A fitted model's guesses for possibly hypothetical materials

1. Am2 O16 Zr7 (R-3), at T = 300 K: ML-r2SCAN meta-GGA κ$_{lat}$ without phonon-isotope scattering 3.01 W/(m K)
2. W$_{2}$B/c-BN(001) Schottky contact: ML-r²SCAN with HSE06 band edges (remark: this method failed a lab check) E$_{c}$ − E$_{F}$ at the interface 2.96 eV
3. ZnFe4GaO8 (R3m): ML-HSE06 hybrid DFT ΔH$_{f}$ -1.72 eV/atom
4. ScRu on GaSb(001): ML-r2SCAN meta-GGA interface energy E$_{int}$ -0.31 J m⁻²
5. Si$_{0.76}$Ba$_{0.24}$O$_{1.76}$ glass: ML-r2SCAN meta-GGA (remark: a learned potential made the glass) static relative permittivity ε$_{r}$ 6.93
6. orthorhombic BaTiO$_{3}$(100)/InAs(110) interface: ML-r²SCAN+rVV10 with HSE06 band edges VBM of BaTiO$_{3}$ relative to InAs -2.54 eV
7. Sc1 Zn2 (Fd-3m): ML-DFT (PBEsol) electrical resistivity at 300 K 25.7 μΩ·cm
8. C2/c ZnSiO3(100) on R-3m SrZrN2(10-14): ML-r²SCAN+rVV10 with HSE06 band edges VBM of ZnSiO$_{3}$ relative to SrZrN$_{2}$ -3.32 eV
9. Na4 P4 Ta1 (P4$_{2}$/nmc): ML-r²SCAN+rVV10 shear modulus 16.0 GPa
10. Ba1 F2 (203) (Pnma): ML-r2SCAN meta-GGA ionisation energy 7.55 eV
11. B2 N8 Zn9 (P2$_{1}$3), N vacancy defect, growth conditions giving the lowest defect formation energy: ML-r²SCAN with HSE06 band edges (remark: further charges may be stable) midgap formation energy 0.24 eV
12. interface between Ag(111) and B-terminated CuAl2-type Mo$_{2}$B(001): ML-r²SCAN+rVV10 (remark: this method failed a lab check) interfacial work of separation 2.44 J m⁻²